an ML model of a dielectric-dependent hybrid with spin–orbit coupling predicts that PbZrO3/CaZr0.75Ti0.25O3, strained to BiScO3 (001) (remark: this method failed a lab check) has a hole barrier from the first layer into the second of 1.16 eV. ML-r²SCAN gives RhPt4Zn5 in P4/mmm, No. 123 a plasma frequency of 6.32 eV. ML-r2SCAN+rVV10 with HSE06 band edges predicts that Ag4SiO4(111) grown on MgO(100) has a valence offset (film less substrate) of 0.65 eV. ML-r2SCAN+rVV10 predicts that Ca6Be3SnTe6Se4 in P1, No. 1 (temperature: 300) has a mean lattice thermal conductivity with one isotope of each element at 300 K by the Boltzmann equation in r2SCAN of 1.04 W/(m K). ML-HSE predicts that Cs2IrO4 in Pnma has an electronic permittivity of 3.15. ML-r2SCAN+rVV10 with HSE06 band edges predicts that InTaO4(−111) covered by Ag(001) has an electron barrier of 2.05 eV. ML-r2SCAN+rVV10 predicts that amorphous Ca55Ba37B8 oxide (remark: a learned potential made the glass) has a density of 4.11 g/cm³. ML-r2SCAN+U and HSE06 gives Y2V2FeMoO11 in P4/mmm an electronic permittivity of 5.80. ML-r²SCAN gives BeZn7O8 in P3m1, No. 156 a mean linear thermal expansion at 300 K of 4.6 ppm/K. ML-r²SCAN gives W5Al2B4 in Immm an energy of formation of -0.29 eV per atom. ML-r2SCAN+U gives Cd3Cr2Ti3O12 in Ia-3d, No. 230 (T = 300 K) an isotopically pure lattice thermal conductivity of 3.08 W/(m K). ML-r2SCAN with hybrid band edges predicts that amorphous Be0.7Zn0.3O1 on 4H-SiC (remark: a learned potential made the glass; this method failed a lab check) has an electron barrier of 0.37 eV. ML-r2SCAN+U predicts that LiZnVO4 (lithium zinc vanadate) in R-3, No. 148 has an energy of formation of -2.27 eV per atom. ML-r2SCAN+rVV10 predicts that the Zn(10-10)/1L-antimonene junction has a unrelaxed work of separation of 0.43 J/m². ML-r2SCAN+rVV10 predicts that BiAlS2 in C2/c, No. 15 has an energy of formation of -0.89 eV per atom. ML-r2SCAN+rVV10 with HSE06 band edges predicts that BaO2(001) grown on hexagonal Ge3N4(10-10) has a valence offset (film less substrate) of -0.24 eV.